Formula  Symmetry  Functional  Lowest plasma frequency [eV]
La3NiFe6Pt2  #166  ML-r²SCAN  2.09
Ac8Co3  #148  ML-r²SCAN  1.66
In4NiAg2Pt  #38  ML-r²SCAN  5.31
Sb2Cd5  #12  ML-r2SCAN+rVV10  1.96
La3Y4  #139  ML-r²SCAN  1.42
BaCaN  R3m  ML-r2SCAN+rVV10  0.79
Ti12V3GaCN3  #21  ML-r²SCAN  1.45
Ba3Nb3W3O16  #189  ML-r2SCAN+rVV10  0.22
Pd3Sb2S2  #148  ML-r²SCAN  2.42
La8CoCu3Ni2PdRh2  #160  ML-r²SCAN  2.32
CaHf3Sn2PN2  #166  ML-r2SCAN+rVV10  1.46
ScPd4Au4  I4/mmm  ML-r²SCAN  4.90
Cr3Ni8IrW4  Amm2  ML-r²SCAN  1.92
Ti28Fe7Re7Ir36  #139  ML-r²SCAN  1.52
TaRh9  P21/m  ML-r²SCAN  4.02
Ca3Ag2Ge  #65  ML-r²SCAN  3.19